Estimates only: a machine-learned model predicted what each named method would give, and no value below is a calculation or measurement. Some random noise has been added.

Within the ML-estimated r2SCAN approximation, the interfacial segregation energy for an extra Ta atom between lattice sites in the interfacial region of Cr/Ge(111) (remark: an idealized interface) takes the value -2.63 eV.
Within ML-estimated HSE06, the association energy (energy released on pairing, with all species neutral) for the nearest-neighbour pair of one Cl atom adsorbed on the sheet and an extra W atom on the monolayer in monolayer MoSe2 comes to about 2.1 eV.
Within the ML-estimated HSE06 approximation, the pair binding energy (energy of the isolated neutral defects minus that of the neutral pair) for SiGe containing the Br_Si substitutional defect and one F atom in an interstitial position as nearest neighbours takes the value about 2.12 eV.
The neutral complex binding energy for a complex of S substituting for N and Ru at a site normally held by Ga at nearest-neighbour separation in GaN, according to ML-estimated HSE06, is about 1.4 eV.
At the ML-estimated r2SCAN+rVV10 level, the relaxed separation work for Au(001) bonded to IrO2(110) (rutile structure) with Mn at 0.44 monolayer coverage in between (remark: this method has passed no lab check, and failed one on pairs that react) is 2.0 J/m2.
Based on ML-estimated HSE06, the binding energy for the F_Se substitutional defect adjacent to the B interstitial in bulk 2H-WSe2 (remark: all defects neutral) is estimated at about 2.71 eV.
For a substitutional Ga atom at the boundary between Si(111) and a film of ZrPt3 (relaxed from COD 1522858) (remark: an idealized interface), the segregation energy (dopant energy at the best interface site minus that inside the semiconductor) at the ML-estimated r2SCAN level of theory is -0.82 eV.
[ML-estimated HSE06] The pairwise binding energy for a complex of Pt at an interstitial site and substitutional P on the Hf site at nearest-neighbour separation in Hf0.5Zr0.5O2 in hafnia's polar orthorhombic form, with Hf and Zr in alternate (001) planes (remark: all defects neutral) is 3.5 eV.
System: substitutional Ga on the Si site at the interface that Si(111) forms with TiNi3 (relaxed from COD 1010452) (remark: an idealized interface); functional: ML-estimated r2SCAN; dopant segregation energy (positive if the dopant prefers the semiconductor interior to every interface site): -0.42 eV.
If ML-estimated HSE06 is used for the 1NN complex of the Pd interstitial with Ni substituting for Si in SiGe, the resulting neutral-pair binding energy is 1.42 eV.
Here the relaxed work of separation (cost per unit area of detaching the film, with the impurity on the more favourable face) for TiAl(101) in contact with HfO2(-111) (baddeleyite structure) across an interface containing S at an areal density of 13.7 nm^-2 (remark: not checked against measurements) is given by ML-estimated r2SCAN as about 0.2 J/m².
Entry for Bi on the N sublattice in the first coordination shell of one Ta atom in place of a host Al atom in AlN (P63mc): ML-estimated HSE06 pair binding strength (energy by which the neutral pair lies below its separate neutral constituents) = 0.1 eV.
